Surrogate-model predictions

According to ML-estimated r²SCAN+rVV10, V6Si5(011) on top of Ni2Si(101) has an interfacial work of separation of 3.9 J/m^2.
According to ML-estimated r²SCAN+rVV10, Nb3S4(11-20) on top of Zr2Ni(101) has an interfacial work of separation of 2.2 J/m^2.
According to ML-estimated r²SCAN+rVV10, TiRe(100) on top of BaNiF6(11-20) (remark: this method failed a lab check: work of separation) has an interfacial work of separation of 5 J/m^2.
At the ML-estimated r²SCAN+rVV10 level, LaCu2(0001) on top of VN(100) shows an interfacial work of separation of 1.8 J/m^2.
At the ML-estimated r²SCAN+rVV10 level, BaPd(010) on top of Ca2Ge(100) (remark: this method failed a lab check: work of separation) shows an interfacial work of separation of 1.1 J/m^2.
According to ML-estimated r²SCAN+rVV10, Fm-3m Co2MnAl(110) on Pm-3m TiIr3(110) has an interfacial work of separation of 5.1 J/m^2.
According to ML-estimated r²SCAN+rVV10, Fm-3m Al(111) on Fd-3m ZrW2(110) has an interfacial work of separation of 4.4 J/m^2.
At the ML-estimated r²SCAN+rVV10 level, Rh(100) on top of TaTe4(110) shows an interfacial work of separation of 2.3 J/m^2.
According to ML-estimated r²SCAN+rVV10, Mo5Ge3(101) on top of WN(0001) has an interfacial work of separation of 5.5 J/m^2.
According to ML-estimated r²SCAN+rVV10, Al(111) on top of CuBSe2(110) (remark: this method failed a lab check: work of separation) has an interfacial work of separation of 0.7 J/m^2.
At the ML-estimated r²SCAN+rVV10 level, Mg(10-11) on top of SrCuAs(10-10) (remark: this method failed a lab check: work of separation) shows an interfacial work of separation of 1.1 J/m^2.
At the ML-estimated r²SCAN+rVV10 level, P63/mmc Er(0001) on R-3m KNdS2(10-11) (remark: this method failed a lab check: work of separation) shows an interfacial work of separation of 1.2 J/m^2.
According to ML-estimated r²SCAN+rVV10, LaTaO4(001) on top of Sr2B2O5(001) has an interfacial work of separation of 1.7 J/m^2.
At the ML-estimated r²SCAN+rVV10 level, Y3Ge5(011) on top of Co2Al9(011) shows an interfacial work of separation of 2.1 J/m^2.
According to ML-estimated r²SCAN+rVV10, the Al3Sc(111)/NaTaO3(010) (orthorhombic perovskite type) interface (remark: this method failed a lab check: a work of adhesion's change between two substrates) has an interfacial work of separation of 0.8 J/m^2.
According to ML-estimated r²SCAN+rVV10, Pd(110) on top of NdNbO4(010) (remark: this method failed a lab check: work of separation) has an interfacial work of separation of 1.2 J/m^2.